# A fitted model's guesses for real and hypothetical materials (not first-principles results)

ML-r²SCAN+rVV10 run on melt-quenched amorphous ITZO (In:Zn:Sn = 47:42:11) (remark: a learned potential made the glass) finished: formation energy per atom = -1.7 eV atom⁻¹
ML-r²SCAN+rVV10 run on ML PtSe2 supported on TiTe2 finished: unrelaxed work of separation W_sep = 0.3 J/m²
ML-r²SCAN+rVV10 run on ScN (100)/GdScO3 (001) (remark: this method failed a lab check) finished: work of separation = 1.4 J/m²
ML-r²SCAN+rVV10 run on ordered BaTe0.5Se0.5(21-34) slab in R-3m, no. 166, from the bulk band edges finished: E_vac − E_VBM = 4.6 eV
ML-r²SCAN+rVV10 run on melt-quenched amorphous Hf16.3Ba13.5Zr11O41.5N17.8 (remark: a learned potential made the glass) finished: volumetric mass density = 6.8 g/cm³
ML-r²SCAN+U run on KPuO2(CO3) in P6_3/mmc, no. 194 finished: effective mass of electrons = 11 m₀
ML-DFT (r2SCAN) run on CaSbAsS6 in P-31c, no. 163, evaluated at temperature T = 300 K finished: lattice thermal conductivity κ_l in the absence of isotopic disorder = 3 W/m-K
ML-DFT (r2SCAN) run on Ti7SiGe4O20 in C2, no. 5 finished: shear elastic modulus = 34 GPa
ML-r²SCAN+rVV10 with HSE06 band edges run on HfS2 (0001)/Ca4Al6O13 (100) heterojunction finished: VBO (HfS2 − Ca4Al6O13) = -0.1 eV
ML-DFT (r2SCAN) run on ErBiBAlO6(001) slab in P2_1, no. 4 (remark: 4f levels left out) finished: E_vac − E_VBM = 5.4 eV
ML-DFT (r2SCAN) run on cobalt in I-43m, no. 217, dilute Al solute finished: heat of solution with respect to the pure elemental solute = -0.9 eV
ML-hybrid DFT (HSE06) run on Cd2ZnP4 in Pnma, S on P's site (remark: further charges may be stable) finished: donor level (+/0) above E_v = 1.3 eV